compound & symmetry & method & G-modulus [GPa] \\
\hline
Mn₁₃FeCo & No. 99 & ML-r2SCAN meta-GGA & 57 \\
Pd₄Pt₅Zn & No. 123 & ML-r2SCAN meta-GGA & 63 \\